Values estimated by a neural network for real and hypothetical materials:

ML-r2SCAN run on intermetallic Ni7HgAl2 (I4/mmm, no. 139) finished: free-carrier plasma frequency = 3.98 eV